Neural-network predictions for real and hypothetical materials:

ML-r²SCAN with HSE06 band edges run on Ir on diamond(111) (remark: this method failed a lab check) finished: n-SBH = 4.51 eV
ML-HSE06 run on aluminum arsenide (AlAs) in F-43m, no. 216, Ti dopant on an Al site (Ti_Al) (remark: further charges may be stable) finished: charge-state transition level (-1/0) referenced to the VBM = 1.73 eV
ML-HSE06 with spin-orbit coupling where it matters, over all directions run on CaGaB3O7 in Cmme, no. 67 finished: average electron effective mass = 0.64 m0
ML-r²SCAN+D3 run on glassy Te-As-S-Ge (29 at.% As, 18 at.% S and 10 at.% Ge, balance Te) (remark: a learned potential made the glass) finished: estimated E_gap (excl. tail states) = 1.20 eV